Output of a DFT surrogate for real and hypothetical materials (not calculations)

Mo(110) coating on WB(112); ML-r2SCAN+rVV10 (remark: this method failed a lab check); separation work: 5.06 J/m2
Sc(0001) coating on TiO2-terminated SrTiO3(001); ML-r2SCAN+rVV10 (remark: this method failed a lab check); separation work: 3.28 J/m2
Sn(100) coating on TiN(110); ML-r2SCAN+rVV10 (remark: this method failed a lab check); separation work: 1.90 J/m2
Sb(0001) on C(111) (diamond structure); ML-r2SCAN+rVV10 (remark: this method failed a lab check); separation work: 0.29 J/m2
Pd(001) coating on Li2O(111); ML-r2SCAN+rVV10 (remark: this method failed a lab check); separation work: 0.96 J/m2
Be(0001) coating on PtSi(011); ML-r2SCAN+rVV10 (remark: this method failed a lab check); separation work: 2.30 J/m2
Ba(110) coating on Sr-terminated SrHfO3(101); ML-r2SCAN+rVV10 (remark: this method failed a lab check); separation work: 0.88 J/m2
Au(001) coating on YTaO4(−111); ML-r2SCAN+rVV10 (remark: this method failed a lab check); separation work: 0.65 J/m2
Y(0001) coating on ZnTiO3(0001); ML-r2SCAN+rVV10 (remark: this method failed a lab check); separation work: 3.15 J/m2
Al(111) on WB(112) (α-MoB structure); ML-r2SCAN+rVV10 (remark: this method failed a lab check); separation work: 2.88 J/m2
Ni(111) coating on Ti-terminated Ti2AlC(0001); ML-r2SCAN+rVV10 (remark: this method failed a lab check); separation work: 5.44 J/m2
CuAu(101) coating on BeO(11−20); ML-r2SCAN+rVV10 (remark: this method failed a lab check); separation work: 0.59 J/m2